Machine-learning estimates for real and hypothetical materials

ML-r2SCAN+rVV10 with HSE06 band edges run on SrIn2Se4 (Fddd), N on Se's site (remark: further charges may be stable) finished: (-/0) charge transition level above the VBM = 0.8 eV
ML-r2SCAN+rVV10 run on orthorhombic Be6Co56Cu9PdPt7 (Pmm2, No. 25), neutral V_Cu center, Cu-rich finished: defect formation enthalpy ΔHf = 1.2 eV
ML-DFT (r2SCAN) run on amorphous SiO2/HfO2 gate stack with 75% B–25% Ho oxide dipole layer (remark: a learned potential made the glass; this method failed a lab check; the HfO2 is largely crystalline) finished: change in threshold voltage = -0.21 V
ML-DFT (r2SCAN) run on tetragonal NaLu6Sc2Se9 (P-4m2, No. 115) finished: shear modulus G = 44 GPa
ML-DFT (r2SCAN) run on trigonal Li4Ta4NiBi4Os3 (P3, No. 143) finished: effective hole mass = 0.7 mₑ
ML-DFT (r2SCAN) run on trigonal Ba6Zr2In3GaO16 (P-3m1, No. 164) finished: effective hole mass = 2.1 mₑ
ML-DFT (r2SCAN) run on tetragonal K2SrSn7Se10S2 (I-4, No. 82) (remark: without LO-TO splitting) finished: highest phonon wavenumber at q = 0 (without LO–TO splitting) = 288 cm-1
ML-DFT (r2SCAN) run on K2Nb3F9 (C2/m), (31-2) surface, from the bulk band edges finished: ionisation energy = 4.2 eV
ML-r2SCAN with HSE06 band edges run on monoclinic titanium dioxide (P21/c, No. 14), H_i center (remark: further charges may be stable) finished: (0/+) charge transition level above the VBM = 3.4 eV
ML-DFT (r2SCAN) run on rhombohedral calcium orthovanadate (R-3m, No. 166), (0001)-oriented surface finished: ionisation energy = 5.0 eV
ML-DFT (r2SCAN) run on KBe4Ga5S12 (P1), (010) surface finished: surface formation energy = 0.5 J/m^2
ML-DFT (r2SCAN) run on Al5Ga2Fe2Ni18Rh (Cmc21) finished: bulk modulus K = 198 GPa